Estimated by a model fitted to DFT

ML-estimated r2SCAN+rVV10 run on K(110) on TiO2(101) (anatase type) (remark: this method failed a lab check: a work of adhesion's change between two substrates) finished: work of separation = 1.05 J/m²